| formula | symmetry | case | method | remark | E(+/0) - E_VBM [eV] |
|---|---|---|---|---|---|
| CrTi2V2O8 | Pc | interstitial H | ML-HSE06 hybrid DFT | further charges may be stable | 1.5 |
| monoclinic Sr6Sb2AsP | P2_1/c | O incorporated on the As sublattice | ML-HSE06 hybrid DFT | further charges may be stable | 1.5 |
| cubic Cd3BeSe4 | P-43m | In incorporated on the Cd sublattice | ML-DD-RSH-CAM | further charges may be stable | 2.6 |
| CaLaAgTe3 | P21/m | Y on Ca's site | ML-r2SCAN+rVV10 with HSE06 band edges | further charges may be stable | 1.2 |
| orthorhombic Hf2N2O | Immm | In incorporated on the O sublattice | ML-r2SCAN with HSE06 band edges | further charges may be stable | 2.0 |
| cubic CaF2 | Fm-3m | Li incorporated on the Ca sublattice | ML-HSE06 hybrid DFT | further charges may be stable | 0.6 |
| Sr2CuGaO3Te | P4/nmm | La on Sr's site | ML-r2SCAN with HSE06 band edges | further charges may be stable | 1.4 |
| β-BaZrF6 | - | Er incorporated on the Ba sublattice | ML-r2SCAN with HSE06 band edges | further charges may be stable; 4f levels left out | 7.3 |